# Predictions of a model fitted to DFT for known or invented materials (not first-principles results)

solid solution of bromine in iridium at a temperature of 450 K by ML-r2SCAN → free energy of segregation to grain boundaries -1.85 eV
solid solution of cadmium in titanium at a temperature of 600 K by ML-r2SCAN → free energy of segregation to grain boundaries -0.26 eV
In in Ag at 650 K by ML-r2SCAN → free energy of segregation to grain boundaries -0.12 eV
solid solution of palladium in aluminum at a temperature of 550 K by ML-r2SCAN → free energy of segregation to grain boundaries -0.38 eV
In in Pt at 400 K by ML-r2SCAN → free energy of segregation to grain boundaries -0.22 eV
Hf in Ru at 400 K by ML-r2SCAN → free energy of segregation to grain boundaries -0.50 eV
solid solution of technetium in molybdenum at a temperature of 700 K by ML-r2SCAN → free energy of segregation to grain boundaries -0.36 eV
solid solution of barium in copper at a temperature of 450 K by ML-r2SCAN → free energy of segregation to grain boundaries -2.33 eV
solid solution of ruthenium in titanium at a temperature of 450 K by ML-r2SCAN → free energy of segregation to grain boundaries -0.53 eV
solid solution of boron in ruthenium at a temperature of 800 K by ML-r2SCAN → free energy of segregation to grain boundaries -1.60 eV
solid solution of niobium in ruthenium at a temperature of 900 K by ML-r2SCAN → free energy of segregation to grain boundaries -0.31 eV
solid solution of sulfur in copper at a temperature of 700 K by ML-r2SCAN → free energy of segregation to grain boundaries -0.96 eV
Zr in Rh at 800 K by ML-r2SCAN → free energy of segregation to grain boundaries -0.53 eV
solid solution of barium in gold at a temperature of 750 K by ML-r2SCAN → free energy of segregation to grain boundaries -1.60 eV
solid solution of hydrogen in gold at a temperature of 600 K by ML-r2SCAN → free energy of segregation to grain boundaries -0.13 eV
solid solution of lithium in silver at a temperature of 650 K by ML-r2SCAN → free energy of segregation to grain boundaries -0.09 eV